The following values are all machine-learning estimates of the named functional's results, rather than calculations or measurements. Some random noise has been added.

[ML-predicted r2SCAN] The relaxed work of separation for the Rh(001)-on-fluorite-type ThO2(111) interface carrying an amount of C equivalent to 1/2 ML (remark: not checked against measurements) is 0.4 J/m².
Within ML-predicted r2SCAN, the interfacial dopant segregation energy for a single Sn atom replacing Ge at an interface site in the Cr/Ge(111) stack (remark: an idealized interface) comes to -0.40 eV.
Next is a cluster of three Bi and one Zn substituted next to a vacancy in germanium (remark: all defects neutral), where ML-predicted HSE06 puts the cumulative binding energy at 6.1 eV.
The value we adopt for the ML-predicted HSE06 binding energy (separated minus paired, all defects neutral) of substitutional Cd on the Be site in the first coordination shell of Fe substituting for Be in BeO is about 1.4 eV.
Going by ML-predicted r2SCAN, the interface segregation energy (lowest-energy interface site minus semiconductor bulk site) for the Ru interstitial at the buried interface of Pb-covered Si(111) (remark: an idealized interface) should be about -1.28 eV.
In ML-predicted r2SCAN+rVV10, the work of separation associated with Au(001) in contact with WB(112) (α-MoB structure) across an interface containing O impurities at 5.2e14 cm⁻² (remark: this method has passed no lab check, and failed one on pairs that react) is 0.9 J/m².
The ML-predicted HSE06 value of the pairwise binding energy for P substituting for Se paired with substitutional P on the Se site at nearest-neighbour distance in monolayer MoSe2 (remark: all defects neutral) is 0.49 eV.
We report the ML-predicted r2SCAN+rVV10 interfacial work of separation (both surfaces relaxed, impurity retained by the one that binds it more strongly) for Rh(111) deposited over 11.3 atoms of B per square nanometre on Si-ended La2SiO5(010) (X1 oxyorthosilicate structure) (remark: this method failed a lab check: a work of adhesion's change between two substrates) as 1.41 J/m².
For an interface holding 8.4e14 atoms/cm² of H between Rh(001) and A-type sesquioxide-type La2O3(0001) (remark: not checked against measurements), we find the ML-predicted r2SCAN relaxed work of adhesion to be 0.69 J/m².
As for an interstitial W atom adjacent to the Al interstitial in bixbyite In2O3 (remark: all defects neutral), the defect-defect binding energy with ML-predicted HSE06 comes out at -0.1 eV.
